Calculated results with some random noise added

| Compound | System | Theory | Remark | +6/+4 level below the conduction band minimum [eV] |
|---|---|---|---|---|
| monoclinic HfO2 | S on O's site next to W on Hf's site | approximate HSE06 | S_O–W_Hf(+6) may not be converged; the host may rearrange around S_O–W_Hf(+6); a level of S_O–W_Hf may be missing | 4.21 |